Machine-learning estimates, not calculations

{"compound": "bcc Na(111) on top of tetragonal Ta3B2(100)", "method": "ML-estimated r²SCAN+rVV10", "work of separation per unit area [J/m2]": 1.55}
{"compound": "C15 YNi2(111) on top of palmierite-type Ba3V2O8(0001)", "method": "ML-estimated r²SCAN+rVV10", "remark": "this method failed a lab check: work of separation", "work of separation per unit area [J/m2]": 1.39}
{"compound": "trigonal CdAs2O6(10-11) on top of orthorhombic BaZnOS(110)", "method": "ML-estimated r²SCAN+rVV10", "work of separation per unit area [J/m2]": 1.02}
{"compound": "interface between Pd(111) and Si-terminated RuSi(111)", "method": "ML-estimated r²SCAN+rVV10", "remark": "this method has passed no lab check, and failed one on pairs that react", "interface separation energy [J/m2]": 4.29}
{"compound": "interface between Pd(111) and HfC(110)", "method": "ML-estimated r²SCAN+rVV10", "remark": "this method has passed no lab check, and failed one on pairs that react", "interface separation energy [J/m2]": 4.65}
{"compound": "I4/mmm MoSi2(101) on Fm-3m PbS(111)", "method": "ML-estimated r²SCAN+rVV10", "remark": "this method failed a lab check: work of separation", "work of separation per unit area [J/m2]": 0.74}
{"compound": "R-3c FeBO3(10-11) on Pnnm PtO2(100)", "method": "ML-estimated r²SCAN+rVV10", "work of separation per unit area [J/m2]": 1.24}
{"compound": "cubic NiAl(110) on top of rhombohedral NaErS2(10-14)", "method": "ML-estimated r²SCAN+rVV10", "remark": "this method failed a lab check: work of separation", "work of separation per unit area [J/m2]": 0.87}